Approximate values from a learned model:

Calculations on the (100) face of Pt3SnSe in Pm-3m with ML-DFT (r2SCAN) yield a surface energy σ of 0.22 J/m^2. Calculations on the junction between MgTe0.5S0.5 and In0.8125Ga0.1875As0.4375P0.5625, pseudomorphic on InAs0.9375Sb0.0625(001) with ML-HSE06+SOC (remark: this method failed a lab check) yield a band offset CBM(In0.8125Ga0.1875As0.4375P0.5625) − CBM(MgS0.5Te0.5) of -1.37 eV.